Surrogate-model predictions for real and hypothetical materials (not simulated directly).

We ran ML-r2SCAN+rVV10 on FrCdP (space group P4/nmm) (temperature: 300) and found that its Tr(κ_L)/3 of the isotopically pure material at 300 K (BTE, r2SCAN functional) is 1.67 W/m·K. When ordered Ge₀.₈₇₅Si₀.₁₂₅O₂ (space group Pmmm) is calculated with ML-r²SCAN, the shear modulus G is 159 GPa. When Cd5 Cs4 Mg1 Te8 (space group I222) is calculated with ML-r2SCAN+rVV10, the predicted energy gap is 2.15 eV. We ran ML-r²SCAN on Cd2 Nb2 O7 (space group Pmmm) (at a temperature of 300 K) and found that its phonon thermal conductivity of the isotopically pure crystal is 2.38 W/m·K. When amorphous Nb46Hf31Y23 oxide is calculated with ML-r2SCAN+rVV10 (remark: a learned potential made the glass), the density (d) is 6.17 g/cm^3. When simmonsite Na₂LiAlF₆ is calculated with ML-r²SCAN, the electron effective mass m* is 0.60 m_e. When a Pt(100) contact on NbO₂(100) is calculated with ML-r2SCAN+rVV10 with HSE06 band edges (remark: this method failed a lab check), the n-type barrier height is 0.66 eV. We ran ML-r²SCAN on 67.5SiO₂·21.2Y₂O₃·11.3Al₂O₃ glass (remark: a learned potential made the glass) and found that its zero-frequency dielectric constant is 8.7.